Calculated results with some random noise added

crystal, space group, system, functional, remark, result
ferroelectric orthorhombic hafnia, -, Y_Hf–F_O center, approximate HSE, -, transition level (0/2-) above Ev 5.64 eV
cubic yttria, Ia-3, point defect Zn_Y, approximate HSE, the host may rearrange around Zn_Y(+1); the host may rearrange around Zn_Y(+2), double donor level (2+/+) above Ev 0.45 eV
wurtzite aluminum nitride, -, "Ar diffusing interstitially, charge state 0", approximate r²SCAN, "r2SCAN's barrier changed by +0.46 eV from the smaller supercell to the larger, so it may not be converged in the cell's size", energy barrier for migration within the (0 0 1) plane 1.92 eV
ordered zincblende Si0.5Ge0.5, -, "Sn diffusing interstitially, charge state 0", approximate r²SCAN, -, ΔEm for 3D migration 1.02 eV
hexagonal boron nitride, -, O_N–O_N center, approximate HSE, -, pairing energy for O_N⁰ + O_N⁺ → (O_N–O_N)⁺ (energy cost of separating the pair) 0.76 eV
ordered Hf0.5Zr0.5O2, Pc, "H_i–Ti_Hf center, alloy in an ordered configuration", approximate HSE, -, pairing energy for neutral pair from neutral constituents (energy cost of separating the pair) 1.9 eV
zincblende zinc selenide, -, "Zr diffusing interstitially, charge state +1, unpaired electrons: 3", approximate r²SCAN, "The search reached its limit of time before it had tried every likely hop, so a lower path is likelier than usual; If the spin changes on the way, to 1 unpaired electrons, the barrier in r2SCAN could be as low as 0.78 eV", ΔEm for 3D migration 1.51 eV
3C-SiC, F-43m, N on C's site next to a vacancy of C, approximate HSE, -, pairing energy for Fermi energy at mid-gap (energy cost of separating the pair) -0.87 eV
c-indium(III) oxide, -, Hf_In–Al_In center, approximate HSE, -, pairing energy for Al_In⁰ + Hf_In⁺ → (Al_In–Hf_In)⁺ (energy cost of separating the pair) -0.01 eV
alpha-aluminum oxide, R-3c, Si_Al–N_O center, approximate HSE, -, pairing energy for N_O⁰ + Si_Al⁺ → (N_O–Si_Al)⁺ (energy cost of separating the pair) 0.27 eV
beta-gallium(III) oxide, -, O_i–Zr_Ga center, approximate HSE, -, pairing energy for Zr_Ga⁺ + O_i⁺ → (Zr_Ga–O_i)²⁺ (energy cost of separating the pair) -0.6 eV
diamond-cubic carbon, -, "diffusion of C-site N via C vacancies, charge state 0, unpaired electrons: 1", approximate r²SCAN, -, ΔEm for 3D migration 5.88 eV
diamond cubic Si, Fd-3m, S on Si's site next to Se on Si's site, approximate HSE, -, donor level (+/0) above Ev 1.18 eV
AlAs, F-43m, "Cl migration by the interstitial mechanism, zinc-blende, charge +1", approximate r²SCAN, -, ΔEm for 3D migration 1.44 eV
IGZO (InGaZnO4), P2/m, "H_i–F_i center, alloy in an ordered configuration", approximate HSE, -, donor level (+/0) below Ec 2.83 eV
zinc-blende CdTe, F-43m, Ag on Cd's site next to interstitial H, approximate HSE, -, pairing energy for neutral pair from neutral constituents (energy cost of separating the pair) 2.25 eV
rutile titanium dioxide, -, "diffusion of Ti-site Sn via Ti vacancies, charge state -4", approximate HSE, -, migration barrier along [0 0 1] 2.34 eV
cuprite (copper(I) oxide), -, Na_Cu–Cl_O center, approximate HSE, Cl_O–Na_Cu(-1) has rearranged away from the named sites, transition level (+/-) above Ev 0.99 eV
antiferrodistortive STO, -, La_Sr–Al_Ti center, approximate HSE, "sensitive to the host's soft mode; the perfect host can distort, which the reference lacks", pairing energy for Al_Ti⁻ + La_Sr⁺ → (Al_Ti–La_Sr)⁰ (energy cost of separating the pair) -0.1 eV
2H-molybdenum disulphide, -, Re_Mo–Cl_S center, approximate HSE, the donor level of Re_Mo is probably too deep, pairing energy for Cl_S⁺ + Re_Mo⁺ → (Cl_S–Re_Mo)²⁺ (energy cost of separating the pair) -1.07 eV
germanium-I, -, S_Ge–S_Ge center, approximate HSE, -, pairing energy for neutral pair from neutral constituents (energy cost of separating the pair) 1.67 eV
sinoite (disilicon dinitride oxide), -, P_Si–Al_Si center, approximate HSE, -, pairing energy for Fermi energy at the valence band edge (energy cost of separating the pair) 0.43 eV
ZB indium phosphide, -, Si_In–Be_In center, approximate HSE, -, pairing energy for Be_In⁻ + Si_In⁺ → (Be_In–Si_In)⁰ (energy cost of separating the pair) 0.7 eV
magnesium oxide (MgO), Fm-3m, Ga_Mg–F_O center, approximate HSE, -, pairing energy for Fermi energy at mid-gap (energy cost of separating the pair) -0.53 eV
monoclinic zirconium dioxide, -, F_O–Cl_O center, approximate HSE, -, transition level (4+/2+) above Ev 0.41 eV
rhombohedral LAO, -, "Pd diffusing interstitially, charge state 0", approximate r²SCAN, -, ΔEm for 3D migration 0.94 eV
zincblende gallium arsenide, -, V_Ga–In_Ga center, approximate HSE, In_Ga–v_Ga can rearrange into a lower defect, triple acceptor level (2-/3-) above Ev 0.55 eV
alpha-SnO, P4/nmm, F on O's site next to interstitial H, approximate HSE, -, pairing energy for F_O⁺ + H_i⁺ → (F_O–H_i)²⁺ (energy cost of separating the pair) -0.38 eV
quartz-type germania, -, point defect Al_Ge, approximate HSE, -, donor level (+/0) above Ev 0.42 eV
B4 zinc oxide, -, V_O–Cl_O center, approximate HSE, -, transition level (3+/+) above Ev 1.44 eV
Cu, Fm-3m, "O migration by the interstitial mechanism, fcc", approximate r²SCAN, -, ΔEm for 3D migration 0.55 eV
2H-tungsten disulfide, -, Ta_W–N_S center, approximate HSE, -, pairing energy for Fermi energy at the conduction band edge (energy cost of separating the pair) -0.9 eV